## ML SnS supported on Cd (10-10)
ML-r2SCAN+rVV10 with HSE06 band edges results
remark: this method failed a lab check
E_c − E_F at the interface: 0.84 eV

## ML phosphorene supported on Ir (110)
ML-r2SCAN+rVV10 with HSE06 band edges results
remark: this method failed a lab check
E_c − E_F at the interface: 0.52 eV

## ML arsenene supported on NiSi2 (111)
ML-r2SCAN+rVV10 with HSE06 band edges results
remark: this method failed a lab check
E_c − E_F at the interface: 0.75 eV

## monolayer ZrSe2 on Ni(100)
ML-r2SCAN+rVV10 with HSE06 band edges results
remark: this method failed a lab check
E_c − E_F at the interface: 0.32 eV

## ML WSSe (S side down) supported on NiSi2 (111)
ML-r2SCAN+rVV10 with HSE06 band edges results
remark: this method failed a lab check
E_c − E_F at the interface: 0.54 eV

## ML arsenene supported on Co (10-10)
ML-r2SCAN+rVV10 with HSE06 band edges results
remark: this method failed a lab check
E_c − E_F at the interface: 0.82 eV

## ML arsenene supported on Ca2N
ML-r2SCAN+rVV10 with HSE06 band edges results
remark: this method failed a lab check
E_c − E_F at the interface: 0.56 eV

## ML MoSi2N4 supported on Fe (100)
ML-r2SCAN+rVV10 with HSE06 band edges results
remark: this method failed a lab check
E_c − E_F at the interface: -0.09 eV

## ML BiOCl supported on Bi (01-12)
ML-r2SCAN+rVV10 with HSE06 band edges results
remark: this method failed a lab check
E_c − E_F at the interface: -0.22 eV

## ML HfSe2 supported on Zn (0001)
ML-r2SCAN+rVV10 with HSE06 band edges results
remark: this method failed a lab check
E_c − E_F at the interface: 0.22 eV

## ML SnO supported on Zr (10-10)
ML-r2SCAN+rVV10 with HSE06 band edges results
remark: this method failed a lab check
E_c − E_F at the interface: 1.88 eV

## ML SnS2 supported on Ti2CCl2
ML-r2SCAN+rVV10 with HSE06 band edges results
remark: this method failed a lab check
E_c − E_F at the interface: 0.25 eV

## ML PtS2 supported on Ru (10-11)
ML-r2SCAN+rVV10 with HSE06 band edges results
remark: this method failed a lab check
E_c − E_F at the interface: 1.42 eV

## ML GaTe supported on Os (10-10)
ML-r2SCAN+rVV10 with HSE06 band edges results
remark: this method failed a lab check
E_c − E_F at the interface: 0.85 eV

## ML WSi2N4 supported on Zn (10-10)
ML-r2SCAN+rVV10 with HSE06 band edges results
remark: this method failed a lab check
E_c − E_F at the interface: 1.17 eV

## ML WSe2 supported on Ti (0001)
ML-r2SCAN+rVV10 with HSE06 band edges results
remark: this method failed a lab check
E_c − E_F at the interface: 0.75 eV